Surrogate-model predictions

{"formula": "Ti-terminated Ti5Si3(10−11) (Mn5Si3 structure) covered by NiAl(110)", "xc": "estimated r2SCAN+rVV10", "remark": "this method has passed no lab check, and failed one on pairs that react", "work of separation W_sep [J/m²]": 3.18}
{"formula": "Al-terminated AlB2(0001) (aluminium diboride structure) covered by Ba(110)", "xc": "estimated r2SCAN+rVV10", "remark": "this method has passed no lab check, and failed one on pairs that react", "work of separation W_sep [J/m²]": 1.49}